amorphous SiO₂/HfO₂ gate stack with 75% Tb–25% La oxide dipole layer / ML-DFT (r2SCAN) (remark: a learned potential made the glass; this method failed a lab check; the HfO2 is largely crystalline) / change in threshold voltage -0.477 V
monoclinic CdGa₄HgBr₁₆ in C2/c, #15 / ML-r2SCAN+rVV10 / shear elastic modulus 5.7 GPa
PdCoO2 on AlGaSb2(001) / ML-DFT (r2SCAN) / specific interfacial energy -3.63 J/m^2
monoclinic Al₆Sb₄Te₃ in Cc, #9 / ML-r2SCAN+rVV10 / hole eff. mass 0.63 mₑ
monoclinic ZnBe₂Se₃ in Cc, #9, point defect Li_Zn / ML-hybrid DFT (HSE06) (remark: further charges may be stable) / (−/0) defect level above the top of the valence band 0.10 eV
rhombohedral PdIrS₂ in R3̄m, #166 / ML-r2SCAN+rVV10 / electron band mass 0.54 mₑ
86.4SiO₂–8.5Al₂O₃–5.1Y₂O₃ glass (mol%) / ML-r2SCAN+rVV10 (remark: a learned potential made the glass) / formation energy per atom -3.06 eV atom⁻¹
63.5Al₂O₃–10.4B₂O₃–17.4ZrO₂–8.7CaO glass (mol%) / ML-r2SCAN+rVV10 (remark: a learned potential made the glass) / formation energy per atom -3.20 eV atom⁻¹